Estimates for ideal, clean interfaces

[ML-estimated r2SCAN+rVV10] I-42d CuInS2(110) on P4/nmm BiOI(001): work of separation per unit area = 0.22 J/m²
[ML-estimated r2SCAN+rVV10] Ag2SeO4(001) on an Al4CO4(110) substrate: work of separation per unit area = 1.12 J/m²
[ML-estimated r2SCAN+rVV10] I4/mmm HfH2(101) on Immm Sr2PdO3(001) (remark: this method failed a lab check: work of separation): work of separation per unit area = 0.9 J/m²
[ML-estimated r2SCAN+rVV10] HfSe3(001) on a BaF2(110) substrate: work of separation per unit area = 0.25 J/m²
[ML-estimated r2SCAN+rVV10] hexagonal NbN(10-10) on an AlGaAs2(100) [zincblende (110)] substrate (remark: this method failed a lab check: work of separation): work of separation per unit area = 1.05 J/m²
[ML-estimated r2SCAN+rVV10] Pnma PtSi(100) on P-3m1 La2O2Se(0001) (remark: this method failed a lab check: work of separation): work of separation per unit area = 1.82 J/m²
[ML-estimated r2SCAN+rVV10] As(0001) on a PbCl2(001) substrate (remark: this method failed a lab check: work of separation): work of separation per unit area = 0.26 J/m²
[ML-estimated r2SCAN+rVV10] TaP(001) on a Be(0001) substrate: work of separation per unit area = 4.56 J/m²
[ML-estimated r2SCAN+rVV10] Pm-3m YbPd(111) on P63/mmc Ti3Al(0001): work of separation per unit area = 3.22 J/m²
[ML-estimated r2SCAN+rVV10] ScSb(100) on a CdZnTe2(001) [zincblende (100)] substrate (remark: this method failed a lab check: work of separation): work of separation per unit area = 0.47 J/m²
[ML-estimated r2SCAN+rVV10] Ru2B3(10-11) on a Pd7Se4(010) substrate: work of separation per unit area = 2.95 J/m²
[ML-estimated r2SCAN+rVV10] Nb(110) on YB6(111) (calcium hexaboride structure) (remark: this method has passed no lab check, and failed one on pairs that react): interface separation energy = 3.77 J/m²
[ML-estimated r2SCAN+rVV10] PrOI(001) on a SiO2(100) (P41212) substrate: work of separation per unit area = 0.57 J/m²
[ML-estimated r2SCAN+rVV10] PrPt2(111) on a CdTe(111)A substrate (remark: this method failed a lab check: work of separation): work of separation per unit area = 1.74 J/m²
[ML-estimated r2SCAN+rVV10] Zr5Ge3(10-10) on a HoMg(100) substrate: work of separation per unit area = 2.76 J/m²
[ML-estimated r2SCAN+rVV10] Fm-3m Al(100) on Pm-3m LaPb3(100): work of separation per unit area = 1.54 J/m²
[ML-estimated r2SCAN+rVV10] P6/mmm TaB2(10-11) on Fd-3m TiW(111) [bcc (111)]: work of separation per unit area = 4.1 J/m²
[ML-estimated r2SCAN+rVV10] YH2(111) on a BaCO3(001) substrate (remark: this method failed a lab check: work of separation): work of separation per unit area = 0.41 J/m²
[ML-estimated r2SCAN+rVV10] V2B3(010) on an AuBr(001) substrate (remark: this method failed a lab check: work of separation): work of separation per unit area = 1.26 J/m²
[ML-estimated r2SCAN+rVV10] BaI2(001) on a Cu2O(111) substrate: work of separation per unit area = 0.89 J/m²
[ML-estimated r2SCAN+rVV10] GaF3(01-12) on a K2Pt(110) substrate: work of separation per unit area = 0.81 J/m²
[ML-estimated r2SCAN+rVV10] P-6m2 WN(10-10) on Fm-3m Pd(100): work of separation per unit area = 2.2 J/m²
[ML-estimated r2SCAN+rVV10] Cu(110) on a NaErS2(10-14) substrate (remark: this method failed a lab check: work of separation): work of separation per unit area = 1.18 J/m²
[ML-estimated r2SCAN+rVV10] I4/mmm Cs2HgO2(001) on I4/mmm Sr4As2O(001): work of separation per unit area = 0.47 J/m²